# Neural-network predictions for possibly hypothetical materials (not simulated directly)

Compound; Method; Remark; Result
NaTaO₃/CaSnO₃ interface grown on AgNbO₃(001); an ML model of a dielectric-dependent hybrid+SOC; this method failed a lab check; electron barrier from NaTaO₃ into CaSnO₃ 0.2 eV
LaScO3/Sr0.5Pb0.5Sn0.5Ge0.5O3 on BaTiO3(001); an ML model of a dielectric-dependent hybrid+SOC; this method failed a lab check; electron barrier from LaScO₃ into Sr₀.₅Pb₀.₅Sn₀.₅Ge₀.₅O₃ -3.3 eV
La0.5Bi0.5InO3/AgTaO3 on LaInO3(001); an ML model of a dielectric-dependent hybrid+SOC; this method failed a lab check; electron barrier from La₀.₅Bi₀.₅InO₃ into AgTaO₃ -0.8 eV
PbSn₀.₇₅Hf₀.₂₅O₃/Sr₀.₅Ca₀.₅Hf₀.₂₅Sn₀.₇₅O₃ interface grown on SrSnO₃(001); an ML model of a dielectric-dependent hybrid+SOC; this method failed a lab check; electron barrier from PbHf₀.₂₅Sn₀.₇₅O₃ into Sr₀.₅Ca₀.₅Hf₀.₂₅Sn₀.₇₅O₃ 0.6 eV
PbHfO₃/SrZrO₃ interface grown on CaTiO₃(001); an ML model of a dielectric-dependent hybrid+SOC; this method failed a lab check; electron barrier from PbHfO₃ into SrZrO₃ 1.6 eV
NaNbO₃/LaScO₃ interface grown on LaScO₃(001); an ML model of a dielectric-dependent hybrid+SOC; this method failed a lab check; electron barrier from NaNbO₃ into LaScO₃ 2.9 eV
Ba₀.₅Pb₀.₅Hf₀.₅Sn₀.₅O₃/PbTi₀.₇₅Hf₀.₂₅O₃ interface grown on Ba₀.₅Sr₀.₅Hf₀.₂₅Sn₀.₇₅O₃(001); an ML model of a dielectric-dependent hybrid+SOC; this method failed a lab check; electron barrier from Ba₀.₅Pb₀.₅Hf₀.₅Sn₀.₅O₃ into PbHf₀.₂₅Ti₀.₇₅O₃ -1.4 eV
β-Al₀.₂₅In₀.₂₅Ga₁.₅O₃/β-In₀.₅Al₁.₅O₃ interface grown on β-AlIn₀.₂₅Ga₀.₇₅O₃(−201); an ML model of a dielectric-dependent hybrid+SOC; this method failed a lab check; electron barrier from β-Al₀.₂₅In₀.₂₅Ga₁.₅O₃ into β-Al₁.₅In₀.₅O₃ 0.9 eV
β-Al₀.₇₅In₀.₅Ga₀.₇₅O₃/β-Ga₁.₇₅In₀.₂₅O₃ interface grown on β-Al₀.₂₅In₀.₂₅Ga₁.₅O₃(−201); an ML model of a dielectric-dependent hybrid+SOC; this method failed a lab check; electron barrier from β-Al₀.₇₅In₀.₅Ga₀.₇₅O₃ into β-In₀.₂₅Ga₁.₇₅O₃ -0.3 eV
β-Ga₁.₂₅Al₀.₇₅O₃/β-AlGaO₃ interface grown on β-In₀.₂₅Ga₁.₇₅O₃(001); an ML model of a dielectric-dependent hybrid+SOC; this method failed a lab check; electron barrier from β-Al₀.₇₅Ga₁.₂₅O₃ into β-AlGaO₃ 0.3 eV
KTa0.5Nb0.5O3/SrSnO3 on KTaO3(001); an ML model of a dielectric-dependent hybrid+SOC; this method failed a lab check; electron barrier from KTa₀.₅Nb₀.₅O₃ into SrSnO₃ 0.7 eV
β-Al0.75In0.25GaO3/β-Al0.75Ga1.25O3 on β-AlIn0.25Ga0.75O3(−201); an ML model of a dielectric-dependent hybrid+SOC; this method failed a lab check; electron barrier from β-Al₀.₇₅In₀.₂₅GaO₃ into β-Al₀.₇₅Ga₁.₂₅O₃ 0.1 eV
PbTiO3/CaSn0.5Ge0.5O3 on LaGa0.5Sc0.5O3(001); an ML model of a dielectric-dependent hybrid+SOC; this method failed a lab check; electron barrier from PbTiO₃ into CaSn₀.₅Ge₀.₅O₃ 0.3 eV
BiSc0.5In0.5O3/Ba0.5Sr0.5ZrO3 on KTaO3(001); an ML model of a dielectric-dependent hybrid+SOC; this method failed a lab check; electron barrier from BiSc₀.₅In₀.₅O₃ into Ba₀.₅Sr₀.₅ZrO₃ 0.7 eV
SrTiO3/K0.5Na0.5Nb0.5Sb0.5O3 on CaZr0.5Ti0.5O3(001); an ML model of a dielectric-dependent hybrid+SOC; this method failed a lab check; electron barrier from SrTiO₃ into K₀.₅Na₀.₅Nb₀.₅Sb₀.₅O₃ 0.6 eV
β-Ga₂O₃/β-Al₀.₇₅In₀.₅Ga₀.₇₅O₃ interface grown on β-Al₁.₂₅Ga₀.₇₅O₃(010); an ML model of a dielectric-dependent hybrid+SOC; this method failed a lab check; electron barrier from β-Ga₂O₃ into β-Al₀.₇₅In₀.₅Ga₀.₇₅O₃ -0.1 eV